Surrogate-model predictions

Within surrogate r2SCAN+rVV10, a film of W₂B (101) [I4/mcm] on Ru (0001) [P6₃/mmc] is found to have an ideal work of separation of 5.44 J m⁻².
a film of Co₂Si (100) [Pnma] on Mo₃Ge (100) [Pm-3n] was studied in surrogate r2SCAN+rVV10, where its ideal work of separation equals 5.54 J m⁻².
Within surrogate r2SCAN+rVV10, Fm-3m Pd(100) on Pbam Bi2Al4O9(001) (remark: this method failed a lab check: work of separation) is found to have an ideal work of separation of 0.95 J m⁻².
a film of NbIr₃ (100) [Pm-3m] on CdF₂ (111) [Fm-3m] was studied in surrogate r2SCAN+rVV10 (remark: this method failed a lab check: work of separation), where its ideal work of separation equals 1.68 J m⁻².